These calculated values have been blurred a little, so none is exact.

Here the metastable ε(0/−1) − Ev for a defect pair of H in an interstitial position and a Ga-for-Al substitution in wurtzite AlN is given by approximate r²SCAN as about 1.68 eV.
Evaluating the metastable ε(−1/−2) − Ev for a defect pair of a N-for-O substitution and a Ge-for-Y substitution in cubic Y2O3 with approximate r²SCAN gives 3.39 eV.
In approximate HSE, the metastable ε(+6/+5) − Ev associated with a defect pair of a vacant O site and a C-for-O substitution in m-HfO2 (remark: C_O–v_O(+6) may not be converged) is 2.06 eV.
We report the approximate HSE metastable ε(+3/+2) − Ev for a defect pair of a Ca-for-Zr substitution and a C-for-O substitution in monoclinic ZrO2 (P2_1/c, no. 14) (remark: the host may rearrange around C_O–Ca_Zr(+2)) as 1.7 eV.
With approximate r²SCAN, the metastable ε(−4/−5) − Ev for a defect pair of a W-for-Hf substitution and a Si-for-Hf substitution in ordered Hf0.5Zr0.5O2 (Pc, no. 7, ordered alloy) is about 4.5 eV.
The metastable ε(+2/+1) − Ev obtained with approximate r²SCAN for a defect pair of a Si-for-La substitution and a Ge-for-La substitution in hexagonal La2O3 is 3.3 eV.
If you need the metastable ε(+2/+1) − Ev for Ge on Al's site next to interstitial H in wurtzite AlN (P63mc), approximate HSE gives about 3.39 eV.
The approximate r²SCAN prediction for the metastable ε(−2/−3) − Ev of Mg on Hf's site next to N on O's site in HfO2 (Pca21) is 1.97 eV.
What does approximate HSE give for the metastable ε(−1/−2) − Ev of a defect pair of a vacant As site and an O-for-As substitution in ZB GaAs (remark: O_As–v_As(-2) can rearrange into a lower defect; the host may rearrange around O_As–v_As(-2); O_As–v_As can rearrange into a lower defect)? about 1.6 eV.
